Properties predicted by machine learning for materials that may not exist (not simulated directly).

Crystal  Symmetry  Functional  Result
orthorhombic V$_{4}$IrC$_{2}$  Cmcm  ML-DFT-r2SCAN  imaginary part of the interband dielectric function at 0.75 eV 68
cubic ZrTiMoIr  F$\bar{4}$3m  ML-DFT-r2SCAN  speed of sound (longitudinal) 5.36 km s⁻¹